A fitted model's guesses for real and hypothetical materials (not first-principles results):

Compound, Space group, Method, Re(ε) at 633 nm
Y3NiRh2, "Cmcm, no. 63", ML-r²SCAN, -3.7
ScCu6Au5, "Immm, no. 71", ML-r²SCAN, -9.0
BaCa3Mg2Ga3Ir, "I-4m2, no. 119", ML-r²SCAN, -4.1
Ag5Al, P4/mmm, ML-r²SCAN, -18.4